All values below are estimates from a machine-learned model of what the named method would give, not calculations or measurements. Some random noise has been added.

The predicted pair binding strength (energy by which the neutral pair lies below its separate neutral constituents) for Cr on the Be sublattice paired with a vacancy on the O sublattice at nearest-neighbour distance in wurtzite BeO, using ML-estimated HSE06, is about 0.95 eV.
[ML-estimated HSE06] The neutral complex binding energy for Sb at a site normally held by Ga adjacent to Zn at a site normally held by Ga in In0.5Ga0.5As, with In and Ga in alternate (001) planes (the real alloy is mostly random) is 0.9 eV.
The ML-estimated HSE06 value of the defect-pair binding energy for InP (F-43m) containing Sb occupying one In site and S on the P sublattice as nearest neighbours (remark: all defects neutral) is about 0.79 eV.
The ML-estimated HSE06 number for the pair binding energy of BAs with the Se_As substitutional defect sitting right next to an extra H atom between lattice sites (remark: all defects neutral) is 0.7 eV.
[ML-estimated HSE06] The pairwise binding energy for the nearest-neighbour pair of an interstitial Hf atom and Bi occupying one O site in litharge-type SnO (remark: all defects neutral) is 0.0 eV.
The ML-estimated HSE06 functional places the neutral-state binding energy for substitutional Sb on the O site with one S atom in an interstitial position as its nearest neighbour in TiO2 (I41/amd) at 2.8 eV.
System: an extra Hf atom between lattice sites and Bi on the O sublattice on neighbouring sites in HfSiO4 (I41/amd); functional: ML-estimated HSE06; defect binding energy (pair and separate parts all uncharged, positive means bound): about 4.6 eV.
Q: What is the ML-estimated HSE06 binding energy (cost of moving the two defects far apart, all species neutral) for Au at an interstitial site and Nb occupying one Sn site on neighbouring sites in rutile SnO2? A: about 1.53 eV.
For the 1NN complex of a single Ta interstitial with the Si_B substitutional defect in bulk hexagonal BN, we find the ML-estimated HSE06 pair binding strength (energy by which the neutral pair lies below its separate neutral constituents) to be 1.1 eV.
What does ML-estimated HSE06 give for the neutral binding energy (referenced to the two isolated neutral defects, positive if pairing is favoured) of the first-neighbour pair formed by the Pt interstitial and Ti at an interstitial site in LaAlO3? about 0.65 eV.
Within the ML-estimated HSE06 approximation, the neutral binding energy (referenced to the two isolated neutral defects, positive if pairing is favoured) for Br substituting for O and a single Mo interstitial side by side in SrTiO3 (I4/mcm) takes the value about -0.1 eV.
Question: For a pair of adjacent defects in SiC (F-43m) comprising one Zn atom in an interstitial position and Ni at an interstitial site (remark: all defects neutral), what is the pair binding energy in ML-estimated HSE06? Answer: 1.3 eV.
The ML-estimated HSE06 number for the pair binding energy (neutral charge states, negative if unbound) of the O_N substitutional defect and substitutional Cl on the N site on neighbouring sites in wurtzite AlN is 1.14 eV.
The ML-estimated HSE06 prediction for the neutral-pair binding energy (positive when the pair is more stable than its separate neutral parts) of a complex of the C_i defect and Sc at an interstitial site at nearest-neighbour separation in GaN (P63mc) is 2.2 eV.
The short answer is that the ML-estimated HSE06 defect-pair binding energy for Cu at an interstitial site and a single Pt atom replacing B side by side in zinc-blende BAs (remark: all defects neutral) is about 1.2 eV.
For TiO2 (P42/mnm) containing Ni at an interstitial site and Si at a site normally held by O as nearest neighbours, the neutral complex binding energy at the ML-estimated HSE06 level of theory is 1.6 eV.
